Estimated by a model fitted to DFT

crystal  theory  remark  work of separation [J/m²]
cubic FeCo(110)/hexagonal Nb3S4(10-10) interface  ML-predicted r²SCAN+rVV10  -  2.1
fcc Pd(111)/tetragonal TiAl(001) interface  ML-predicted r²SCAN+rVV10  -  5.5
tetragonal Cu2ZnSiTe4(110)/cubic SrCl2(110) interface  ML-predicted r²SCAN+rVV10  -  0.4
Al3Sc(111) on top of Sb2O3(100) (valentinite structure)  ML-predicted r²SCAN+rVV10  this method failed a lab check: a work of adhesion's change between two substrates  0.5
orthorhombic YSi(001)/hexagonal NbSi2(0001) interface  ML-predicted r²SCAN+rVV10  -  2.4
tetragonal YSi2(101)/trigonal BaMg2Sb2(10-11) interface  ML-predicted r²SCAN+rVV10  this method failed a lab check: work of separation  1
CrB-type NiB(010)/B2 TiRe(110) interface  ML-predicted r²SCAN+rVV10  -  5.3
I4/mmm TiGa3(001) on Pnma GeSe(100)  ML-predicted r²SCAN+rVV10  this method failed a lab check: work of separation  1.2
P63/mcm Ta5N6(0001) on Fm-3m Co(100)  ML-predicted r²SCAN+rVV10  -  2.8
tetragonal TaAs(103)/cubic YZn(100) interface  ML-predicted r²SCAN+rVV10  -  2.8
Immm Na2PtO2(011) on Ia-3 Y2O3(110)  ML-predicted r²SCAN+rVV10  -  1.6
α-Ga(001)/hexagonal Sr3GaN3(0001) interface  ML-predicted r²SCAN+rVV10  this method failed a lab check: work of separation  1.7
Pm-3m TmTl(110) on Fd-3m LiZn(110)  ML-predicted r²SCAN+rVV10  -  1.7
cubic HoTl(100)/orthorhombic antiperovskite Sr3SiO(010) interface  ML-predicted r²SCAN+rVV10  this method failed a lab check: work of separation  1.8
R-3m B6As(01-12) on P-3m1 La2O2S(0001)  ML-predicted r²SCAN+rVV10  -  1.6
Sr(111) on top of LaScO3(001) (orthorhombic perovskite structure)  ML-predicted r²SCAN+rVV10  this method failed a lab check: a work of adhesion's change between two substrates  0.8
fcc Cu(111)/orthorhombic Na2PtO2(001) interface  ML-predicted r²SCAN+rVV10  this method failed a lab check: work of separation  0.8
Sr(001) on top of HfO2(101) (tetragonal zirconia structure)  ML-predicted r²SCAN+rVV10  this method failed a lab check: a work of adhesion's change between two substrates  0.9
fcc Ag(111)/SiO2(001) (I-42d) interface  ML-predicted r²SCAN+rVV10  this method failed a lab check: work of separation  1
Pm-3m AuZn(110) on P4/mmm CoPt(001)  ML-predicted r²SCAN+rVV10  -  3.9
cubic ZnS(111)A/rhombohedral Bi2Te2Se(0001) interface  ML-predicted r²SCAN+rVV10  -  0.2
hexagonal C(0001)/hexagonal Hf(10-10) interface  ML-predicted r²SCAN+rVV10  -  1.2
Pmmn RuB2(110) on Pm-3m YPt3(100)  ML-predicted r²SCAN+rVV10  -  4.1
CsCl-type TlCl(110)/cubic SrO(100) interface  ML-predicted r²SCAN+rVV10  -  0.6